About these data: all values are estimated by a machine-learned model of the named method and are neither calculated nor measured. Some random noise has been added.

The entry for the Be_Y-Te_O associate in cubic yttrium oxide records the estimated HSE06 pair binding energy (positive if bound) for neutral defects as 2.5 eV.
The Eb for neutral pair from neutral constituents (energy cost of separating the pair) obtained with estimated HSE06 for interstitial tungsten neighboring molybdenum in an interstitial position in 2H-WSe2 is about 3.73 eV.
When a defect pair of interstitial cobalt and interstitial hydrogen in sinoite (disilicon dinitride oxide) is treated with estimated HSE06, the binding energy (positive if they attract) (between neutral defects) is about 2.4 eV.
Entry for the niobium–vacancy complex (Nb_In–V_Zn) in monoclinic IGZO (P2/m, ordered alloy): estimated HSE06 Eb (neutral defects, positive = bound) = about 4.0 eV.
Based on estimated HSE06, the binding energy (positive if they attract) (between neutral defects) for the Na-vacancy pair (Na_Sr–V_Sr) in tetragonal strontium titanate is estimated at -0.4 eV.
The estimated HSE06 result for the binding energy (positive if they attract) (between neutral defects) of a Te-on-O substitution adjacent to a Ti-on-Ge substitution (Te_O–Ti_Ge) in tetragonal germanium dioxide is 0.29 eV.
Method: estimated HSE06; property: E_bind (neutral pair from neutral constituents, isolated defects minus complex); structure: a pair made of a Pd atom occupying a Zn lattice site and a Hf interstitial in ZnO; value: about 4.1 eV.
